Estimated by a model fitted to DFT

Formula; Method; Remark; Interfacial work of separation [J m-2]
P4/nmm lanthanum oxyfluoride (001) covered by R-3m RbLuS2 (0001); estimated r²SCAN+rVV10; -; 0.23
F-43m lithium zinc nitride (100) covered by Pa-3 magnesium ditelluride (100); estimated r²SCAN+rVV10; -; 0.57
P4_2/mnm dititanium nitride (210) covered by P-6m2 zirconium monotelluride (10-10); estimated r²SCAN+rVV10; -; 1.74
P6_3/mmc silver cobalt oxide (10-10) covered by P4/mmm Sr2Nb5O9 (001); estimated r²SCAN+rVV10; this method failed a lab check: work of separation; 1.36
Fm-3m lanthanum phosphide (100) covered by Pm-3m Mg3NF3 (100); estimated r²SCAN+rVV10; -; 1.19
film of strontium (111) on lithium carbonate (001); estimated r²SCAN+rVV10; this method failed a lab check: a work of adhesion's change between two substrates; 0.52
P6_3/mmc ruthenium (0001) covered by Pm-3m LaPd3 (111); estimated r²SCAN+rVV10; -; 3.32
Pm-3m RuAl(111) on Cmcm YSi(001); estimated r²SCAN+rVV10; -; 3.9
Pnma beryllium aluminate (100) covered by Fm-3m LaMg3 (110); estimated r²SCAN+rVV10; this method failed a lab check: work of separation; 2.07
film of molybdenum (110) on calcium titanate (100); estimated r²SCAN+rVV10; this method failed a lab check: a work of adhesion's change between two substrates; 1.96
P6_3/mmc Zr2InN (0001) covered by R-3m bismuth (01-12); estimated r²SCAN+rVV10; -; 2.93
Fm-3m yttrium dodecaboride (110) covered by P6_3/mmc holmium (0001); estimated r²SCAN+rVV10; -; 4.36
Al(111) on RhSi(110) (FeSi structure); estimated r²SCAN+rVV10; this method has passed no lab check, and failed one on pairs that react; 2.26
Pnma TcP3 (100) covered by P-3m1 discandium carbide (01-11); estimated r²SCAN+rVV10; this method failed a lab check: work of separation; 2.44
P4_2/mnm zinc fluoride (100) covered by Pm-3m MgPd (111); estimated r²SCAN+rVV10; this method failed a lab check: work of separation; 1.26
Fm-3m niobium carbide (100) covered by Fm-3m Co2MnAl (100); estimated r²SCAN+rVV10; -; 3.25
F-43m gallium antimonide (110) covered by P2_1/m tantalum triselenide (001); estimated r²SCAN+rVV10; this method failed a lab check: work of separation; 0.41
P-3m1 SrMg2Sb2 (10-11) covered by Pa-3 MgSe2 (100); estimated r²SCAN+rVV10; -; 0.56
Fd-3m bismuth stannate (110) covered by I4_1/amd tin (110); estimated r²SCAN+rVV10; this method failed a lab check: work of separation; 0.69
Pnma calcium titanate (010) covered by Fd-3m SrPd2 (100); estimated r²SCAN+rVV10; this method failed a lab check: work of separation; 1.68
P6_3/mmc PtSb (10-10) covered by Pmmn Cu3Sn (001); estimated r²SCAN+rVV10; -; 1.85
P212121 BeO2H2(001) on P213 RuSi(110); estimated r²SCAN+rVV10; -; 0.42
Fm-3m rubidium bromide (100) covered by I4/m Nb4N5 (001); estimated r²SCAN+rVV10; this method failed a lab check: work of separation; 0.51
F-43m GaSb(110) on R-3m RbTbSe2(10-14); estimated r²SCAN+rVV10; -; 0.38
I-42m silver zinc tin sulfide (001) covered by Pm-3m NdHg (110); estimated r²SCAN+rVV10; this method failed a lab check: work of separation; 1.66
Fm-3m CoSi2(110) on P-3m1 ZrS2(0001); estimated r²SCAN+rVV10; this method failed a lab check: work of separation; 0.66
Pnma Ir2Si (001) covered by P2_12_12 Pd7Se4 (110); estimated r²SCAN+rVV10; -; 2.84
P-6m2 tungsten carbide (10-10) covered by R-3m PdCoO2 (0001); estimated r²SCAN+rVV10; -; 5.11
Pm-3m TmAu (111) covered by Pmmn TaNi3 (100); estimated r²SCAN+rVV10; -; 3.31
film of titanium aluminide (101) on zirconium disilicide (001); estimated r²SCAN+rVV10; this method has passed no lab check, and failed one on pairs that react; 3.13
Cmc2_1 barium zinc fluoride (010) covered by Pm-3m SrMg (100); estimated r²SCAN+rVV10; this method failed a lab check: work of separation; 0.75
Cmc2_1 disilicon dinitride oxide (100) covered by R-3m cesium oxide (0001); estimated r²SCAN+rVV10; -; 1.11